{"compound": "rhombohedral Gd2WN3", "space_group": "No. 166", "system": "(01-18) face", "method": "ML-DFT (r2SCAN)", "work function [eV]": 2.61}
{"compound": "Cu2Sb on top of Ge(110)", "method": "ML-r2SCAN with HSE06 band edges", "remark": "this method failed a lab check", "electron barrier [eV]": 0.59}
{"compound": "Ti4Nb3Mo2C8", "space_group": "Pmmn", "system": "(011) surface", "method": "ML-RPBE", "adsorption energy of H by RPBE [eV]": -0.52}
{"compound": "amorphous S32Sb24Te44", "method": "ML-r2SCAN with HSE06's shift", "remark": "a learned potential made the glass; this method failed a lab check", "predicted Tauc gap [eV]": 0.77}
{"compound": "GdPS4", "space_group": "I41/acd", "system": "temperature: 300", "method": "ML-r2SCAN+rVV10", "mean lattice thermal conductivity with one isotope of each element at 300 K by the Boltzmann equation in r2SCAN [W/(m K)]": 1.70}
{"compound": "triclinic ordered Ga1.5Al0.5O3", "space_group": "No. 2", "system": "vacancy on the O sublattice, growth conditions most conducive to defect formation", "method": "ML-r2SCAN with HSE06 band edges", "remark": "further charges may be stable", "formation energy with Fermi level in mid gap [eV]": 0.65}
{"compound": "YGa6 on top of InAs(110)", "method": "ML-DFT (r2SCAN)", "interface energy [J/m²]": 0.09}
{"compound": "trigonal Tl2InGa3O3", "space_group": "No. 164", "method": "ML-DFT (r2SCAN)", "plasma frequency [eV]": 4.05}